# Learned estimates of DFT results for possibly hypothetical materials (not simulated directly)

- Na2AuGa (No. 123): ML-r2SCAN meta-GGA shear modulus G 16 GPa
- LaZnSn (No. 194): ML-r2SCAN meta-GGA shear modulus G 46 GPa